At the ML-r2SCAN with HSE06's shift level, a-W–In–Si–O (14.6 at.% W, 12.2 at.% In, 3.7 at.% Si and 69.5 at.% O) (remark: a learned potential made the glass; this method failed a lab check) shows a real part of the refractive index at 633 nm of 1.888.
According to ML-r2SCAN with HSE06's shift, a-Hf–Al–Ti–O (16 at.% Hf, 13.1 at.% Al, 6.4 at.% Ti and 64.5 at.% O) (remark: a learned potential made the glass; this method failed a lab check) has a real part of the refractive index at 633 nm of 2.020.
At the ML-r2SCAN with HSE06's shift level, amorphous N oxynitride with 50% N (remark: a learned potential made the glass; this method failed a lab check) shows a real part of the refractive index at 633 nm of 1.730.
At the ML-r2SCAN with HSE06's shift level, amorphous Si67N20Fe13 oxynitride with 20% N (remark: a learned potential made the glass; this method failed a lab check) shows a real part of the refractive index at 633 nm of 1.738.
At the ML-r2SCAN with HSE06's shift level, a-Pb–Al–Ga–O (19.8 at.% Pb, 12.3 at.% Al, 11.9 at.% Ga and 56 at.% O) (remark: a learned potential made the glass; this method failed a lab check) shows a real part of the refractive index at 633 nm of 2.093.
At the ML-r2SCAN with HSE06's shift level, amorphous La64Mo27Si9 oxynitride with 50% N (remark: a learned potential made the glass; this method failed a lab check) shows a real part of the refractive index at 633 nm of 2.365.
According to ML-r2SCAN with HSE06's shift, a-Y–Sc–Ta–O (18.1 at.% Y, 16.5 at.% Sc, 3.8 at.% Ta and 61.5 at.% O) (remark: a learned potential made the glass; this method failed a lab check) has a real part of the refractive index at 633 nm of 2.055.
According to ML-r2SCAN with HSE06's shift, amorphous Sn46Ga44Te10 oxide (remark: a learned potential made the glass; this method failed a lab check) has a real part of the refractive index at 633 nm of 2.019.
According to ML-r2SCAN with HSE06's shift, amorphous P36Si35Ge29 oxide (remark: a learned potential made the glass; this method failed a lab check) has a real part of the refractive index at 633 nm of 1.546.
At the ML-r2SCAN with HSE06's shift level, a-In–Sn–Zn–O (17.1 at.% In, 11.9 at.% Sn, 10.7 at.% Zn and 60.2 at.% O) (remark: a learned potential made the glass; this method failed a lab check) shows a real part of the refractive index at 633 nm of 2.111.
At the ML-r2SCAN with HSE06's shift level, a-Ti–Si–O–N (23.9 at.% Ti, 14 at.% Si, 34.8 at.% O and 27.3 at.% N) (remark: a learned potential made the glass; this method failed a lab check) shows a real part of the refractive index at 633 nm of 2.381.
At the ML-r2SCAN with HSE06's shift level, a-In–Zn–Ga–O (17.8 at.% In, 17.4 at.% Zn, 8.3 at.% Ga and 56.5 at.% O) (remark: a learned potential made the glass; this method failed a lab check) shows a real part of the refractive index at 633 nm of 2.079.
At the ML-r2SCAN with HSE06's shift level, amorphous Ni47B33Zn20 oxide (remark: a learned potential made the glass; this method failed a lab check) shows a real part of the refractive index at 633 nm of 1.823.
At the ML-r2SCAN with HSE06's shift level, a-Si–Al–Mg–O (27.8 at.% Si, 5.6 at.% Al, 1.4 at.% Mg and 65.3 at.% O) (remark: a learned potential made the glass; this method failed a lab check) shows a real part of the refractive index at 633 nm of 1.489.
According to ML-r2SCAN with HSE06's shift, a-Zn–Sn–In–O (22.9 at.% Zn, 14.6 at.% Sn, 4.2 at.% In and 58.3 at.% O) (remark: a learned potential made the glass; this method failed a lab check) has a real part of the refractive index at 633 nm of 2.085.
At the ML-r2SCAN with HSE06's shift level, a-Si–Hf–Ti–O (22 at.% Si, 7.3 at.% Hf, 4 at.% Ti and 66.7 at.% O) (remark: a learned potential made the glass; this method failed a lab check) shows a real part of the refractive index at 633 nm of 1.665.
According to ML-r2SCAN with HSE06's shift, a-Al–Si–La–Hf–O–N (31.9 at.% Al, 3.3 at.% Si, 3.7 at.% La, 2 at.% Hf, 49 at.% O and 10 at.% N) (remark: a learned potential made the glass; this method failed a lab check) has a real part of the refractive index at 633 nm of 1.808.
According to ML-r2SCAN with HSE06's shift, a-Si–B–Ca–O (17.1 at.% Si, 16.8 at.% B, 3.4 at.% Ca and 62.8 at.% O) (remark: a learned potential made the glass; this method failed a lab check) has a real part of the refractive index at 633 nm of 1.492.
At the ML-r2SCAN with HSE06's shift level, a-Si–Hf–O (19.3 at.% Si, 14 at.% Hf and 66.7 at.% O) (remark: a learned potential made the glass; this method failed a lab check) shows a real part of the refractive index at 633 nm of 1.704.
At the ML-r2SCAN with HSE06's shift level, a-Te–Zr–O (29.7 at.% Te, 3.7 at.% Zr and 66.7 at.% O) (remark: a learned potential made the glass; this method failed a lab check) shows a real part of the refractive index at 633 nm of 2.166.
According to ML-r2SCAN with HSE06's shift, a-SiN:H (47 at.% Si, 24 at.% N and 29 at.% H, ρ = 1.859 g/cm³) (remark: a learned potential made the glass; this method failed a lab check) has a real part of the refractive index at 633 nm of 2.426.
At the ML-r2SCAN with HSE06's shift level, a-Lu–Hf–Ga–O (33.4 at.% Lu, 3.5 at.% Hf, 2.4 at.% Ga and 60.7 at.% O) (remark: a learned potential made the glass; this method failed a lab check) shows a real part of the refractive index at 633 nm of 1.991.
According to ML-r2SCAN with HSE06's shift, a-B–W–Si–O (25 at.% B, 6.7 at.% W, 3.5 at.% Si and 64.7 at.% O) (remark: a learned potential made the glass; this method failed a lab check) has a real part of the refractive index at 633 nm of 1.606.
At the ML-r2SCAN with HSE06's shift level, a-W–Ca–Ta–Zr–O (11.5 at.% W, 7.8 at.% Ca, 6.2 at.% Ta, 5.6 at.% Zr and 68.9 at.% O) (remark: a learned potential made the glass; this method failed a lab check) shows a real part of the refractive index at 633 nm of 1.951.